ML estimates for materials that may not exist (not simulated directly)

NbAs2(20-1) on a Be(0001) substrate / ML-r2SCAN+rVV10 (remark: this method failed a lab check) / work of separation 2.0 J/m²
NaAlF4(010) on a GaGeTe(0001) substrate / ML-r2SCAN+rVV10 (remark: this method failed a lab check) / work of separation 0.2 J/m²
SnS2(0001) on a ScAlN2(100) [wurtzite (11-20)] substrate / ML-r2SCAN+rVV10 (remark: this method failed a lab check) / work of separation 0.7 J/m²
Nb3Te4(10-10) on a Bi2Te2Se(0001) substrate / ML-r2SCAN+rVV10 (remark: this method failed a lab check) / work of separation 0.7 J/m²